Neural-network predictions for real and hypothetical materials (not simulated directly)

tetragonal SrAcMgAsO6 (P4/nmm), (001)-oriented surface by ML-DFT (r2SCAN) -> E_surf 1.33 J m-2
Zr3SiCo4 (I4/mmm), (100) surface by ML-DFT (r2SCAN) -> E_surf 2.02 J m-2